Estimated by a model fitted to DFT

With ML-estimated r²SCAN+rVV10, we obtain for the cubic Ge (100)/cubic ScPtSb (100) interface an ideal work of separation of 1.65 J m⁻².
With ML-estimated r²SCAN+rVV10, we obtain for the cubic BaNbO3 (110)/hcp Tl (0001) interface an ideal work of separation of 0.64 J m⁻².
With ML-estimated r²SCAN+rVV10, we obtain for P63/mmc Mg(10-10) on I4/m CsAgO(100) (remark: this method failed a lab check: work of separation) an ideal work of separation of 0.6 J m⁻².
Calculations on the A15 Nb3Au (111)/hexagonal Ru (0001) interface with ML-estimated r²SCAN+rVV10 yield an ideal work of separation of 4.88 J m⁻².